# Machine-learning estimates for real and hypothetical materials (not simulated directly)

[ML-r²SCAN+rVV10] rhombohedral SrCN₂(011̄2)/tetragonal SnO₂(101) interface (remark: this method failed a lab check): ideal work of separation (W_sep) = 1.3 J m⁻²
[ML-r²SCAN+rVV10] C13H7CdNO5 [P-1]: predicted bandgap = 2.9 eV